Machine-learning estimates for known or invented materials

| compound | space group | method | predicted Eg [eV] |
|---|---|---|---|
| Ag2Zn(SeO3)2 | C2/m | ML-HSE06 hybrid DFT | 3.51 |
| barium lutetium indium oxide Ba20Lu4In6O35 | Cm, no. 8 | ML-HSE06 hybrid DFT | 3.39 |
| ordered K0.5Na2.5N | Immm, no. 71 | ML-HSE06 hybrid DFT | 0.14 |
| BiSbS3 | Pnma, no. 62 | ML-DD-r2SCANH with spin-orbit coupling | 1.58 |